Ta3Sb on c-BN(001) | ML-r²SCAN with HSE06 band edges (remark: this method failed a lab check) | barrier height Φ_Bn 3.34 eV
diyttrium carbide in contact with In2AsP(110) | ML-r²SCAN with HSE06 band edges (remark: this method failed a lab check) | barrier height Φ_Bn -0.22 eV
YGa2 in contact with O-terminated diamond(111) | ML-r²SCAN with HSE06 band edges (remark: this method failed a lab check) | barrier height Φ_Bn 4.42 eV
magnesium in contact with zinc oxide (10-10) | ML-r²SCAN with HSE06 band edges (remark: this method failed a lab check) | barrier height Φ_Bn -0.22 eV
TiFe2Ga on SiGe(001) | ML-r²SCAN with HSE06 band edges (remark: this method failed a lab check) | barrier height Φ_Bn 0.49 eV
scandium trialuminide in contact with zinc sulfide (001) | ML-r²SCAN with HSE06 band edges (remark: this method failed a lab check) | barrier height Φ_Bn 0.88 eV
ZrNi2Si2 on InGaAs2(001) | ML-r²SCAN with HSE06 band edges (remark: this method failed a lab check) | barrier height Φ_Bn -0.01 eV
Pt5Ga3 in contact with β-Ga2O3(100) | ML-r²SCAN with HSE06 band edges (remark: this method failed a lab check) | barrier height Φ_Bn 0.61 eV
titanium aluminum carbide 312 in contact with 4H-SiC(0001) | ML-r²SCAN with HSE06 band edges (remark: this method failed a lab check) | barrier height Φ_Bn 1.12 eV
LaPt5 in contact with indium phosphide (001) | ML-r²SCAN with HSE06 band edges (remark: this method failed a lab check) | barrier height Φ_Bn 0.34 eV
Hf3Rh5 in contact with AlGaN2(000-1) | ML-r²SCAN with HSE06 band edges (remark: this method failed a lab check) | barrier height Φ_Bn 1.95 eV
Sc5Si3 on Si(111) | ML-r²SCAN with HSE06 band edges (remark: this method failed a lab check) | barrier height Φ_Bn 0.21 eV